# Output of a DFT surrogate

The (110) surface of Tl3TaS4 (Fdd2) was studied in ML-r2SCAN+rVV10, where its E_vac − E_VBM equals 5.5 eV. Within ML-r2SCAN+rVV10, a (0 0 1)-oriented surface of thorium titanium nitride (ThTi₂N₄) (Cmcm) is found to have an E_vac − E_VBM of 4.4 eV. Hf₂GaGeN₅ (0 1 0) (P1) was studied in ML-r2SCAN+rVV10, where its E_vac − E_VBM equals 5.5 eV. Within ML-r2SCAN+U+rVV10, a (0 1 0)-oriented surface of sodium lithium manganese oxide (Na₅Li₁₅Mn₂O₁₂) (Pc) is found to have an E_vac − E_VBM of 2.5 eV. The (100) surface of LaSbTe3 (P212121) was studied in ML-r2SCAN+rVV10, where its E_vac − E_VBM equals 5.0 eV. Y₂O₂Se (101̄0) (P3̄m1) was studied in ML-DFT-r2SCAN, where its E_vac − E_VBM equals 5.8 eV. A (0 0 1)-oriented surface of sodium yttrium molybdenum oxide (NaY₅Mo₁₂O₃₂) (P2/m) was studied in ML-DFT-r2SCAN, where its E_vac − E_VBM equals 4.0 eV. MgIn₄SiP₆ (1 0 3) (P4̄2₁m) was studied in ML-DFT-r2SCAN, where its E_vac − E_VBM equals 5.4 eV. Within ML-r2SCAN+rVV10, C₃H₇O₂N (1 0 0) (Pbca) is found to have an E_vac − E_VBM of 5.9 eV. Within ML-r2SCAN+rVV10, Mg₃Be₂₁Ge₄N₂₁ (1 1 0) (Pna2₁) is found to have an E_vac − E_VBM of 4.2 eV. Within ML-r2SCAN+rVV10, the (102) surface of BeCdSi2P4 (I-42m) is found to have an E_vac − E_VBM of 5.5 eV. Within ML-DFT-r2SCAN, a (1 1 2)-oriented surface of silver copper lithium oxide (AgCu₂LiO₄) (Pnma) is found to have an E_vac − E_VBM of 5.7 eV. KZn₂SbAs₂Se₆ (1 0 1̄) (P2₁/m) was studied in ML-r2SCAN+rVV10, where its E_vac − E_VBM equals 4.9 eV. Within ML-DFT-r2SCAN, the (11-20) surface of KMn2NS (R3m) is found to have an E_vac − E_VBM of 3.2 eV. Within ML-r2SCAN+rVV10, M'-ErTaO₄ (0 1 0) (remark: 4f levels left out) is found to have an E_vac − E_VBM of 8.1 eV. Within ML-r2SCAN+rVV10, a (1 0 1)-oriented surface of (CO₂)(CrO₂F₂) (P4̄2₁m) is found to have an E_vac − E_VBM of 8.5 eV. The (001) surface of SI (C2/m) was studied in ML-r2SCAN+rVV10, where its E_vac − E_VBM equals 5.9 eV. Within ML-r2SCAN+rVV10, a (1 1 2)-oriented surface of rubidium lithium silver antimonide (RbLi₃Ag₂Sb₂) (P4̄m2) is found to have an E_vac − E_VBM of 3.6 eV. Within ML-DFT-r2SCAN, a (101̄4)-oriented surface of potassium actinium sulfide (KAcS₂) (R3̄m) is found to have an E_vac − E_VBM of 4.8 eV. A (1 0 0)-oriented surface of radium gallium oxide (RaGa₂O₄) (P2₁/c) was studied in ML-DFT-r2SCAN, where its E_vac − E_VBM equals 4.9 eV. The (001) surface of Ca2ZnP2 (I-42d) was studied in ML-r2SCAN+rVV10, where its E_vac − E_VBM equals 3.3 eV. C₁₂H₁₀MgO₅S (0 2 1) (C2/c) was studied in ML-DFT-r2SCAN, where its E_vac − E_VBM equals 5.6 eV. Ba₇Mg₂Sb₂Te₆ (101̄1) (P3̄m1) was studied in ML-r2SCAN+rVV10, where its E_vac − E_VBM equals 3.8 eV. Within ML-DFT-r2SCAN, Cs₂BaLa₃SnSbO₁₁ (011̄2) (R3̄) is found to have an E_vac − E_VBM of 3.9 eV.